Q: What does ML-r²SCAN+rVV10 with HSE06 band edges give for monolayer WSSe (Se side down) on HfSiS (remark: this method failed a lab check)?
A: The electron barrier is 1.48 eV.

Q: What does ML-DFT (r2SCAN) give for the neutral point defect V_C in Mo₂C [P3̄m1] (C-rich)?
A: The formation energy is 0.62 eV.

Task: estimate the ML-DFT (r2SCAN) result for Sc2ZnFe7Au3 [P1].
Answer: estimated band gap 0.00 eV

Task: estimate the ML-DFT (r2SCAN) result for the neutral point defect V_Bi in Bi₄O₄Se₃ [Cm] (Bi-rich).
Answer: formation energy 2.43 eV

Q: What does ML-DFT (r2SCAN) give for Ta₄NiGe₄N₂ [Cmmm]?
A: The formation energy is -0.50 eV/atom.

Task: estimate the ML-DFT (r2SCAN) result for Sr₄Pb₂Zn₄Al₁₄O₃₁ [P1].
Answer: mean electron effective mass 0.90 m_e

Task: estimate the ML model of a dielectric-dependent hybrid+SOC result for CaZrO3/LaAl0.5Y0.5O3 on SrHfO3(001) (remark: this method failed a lab check).
Answer: electron barrier from the first layer into the second 0.99 eV

Q: What does ML-r²SCAN+rVV10 give for the monolayer Sb₂Te₃/NiTe₂ interface?
A: The unrelaxed work of separation is 0.31 J/m².

Task: estimate the ML-r²SCAN with HSE06's shift result for amorphous Ta55Hf25La20 oxide (remark: a learned potential made the glass; this method failed a lab check).
Answer: estimated Tauc gap 4.89 eV

Task: estimate the ML-DFT (r2SCAN) result for Li₂MnS₃ [C2/m] (remark: without LO-TO splitting).
Answer: highest zone-center phonon frequency 378 cm-1

Q: What does ML-DFT (r2SCAN) give for a-As-S-Se (46 at.% S and 3 at.% Se, balance As) (remark: a learned potential made the glass)?
A: The static dielectric constant is 9.9.

Q: What does ML-DFT (r2SCAN) give for a neutral Se vacancy in In6Bi4Se5S5 [P21] (Se-rich)?
A: The formation energy is 1.81 eV.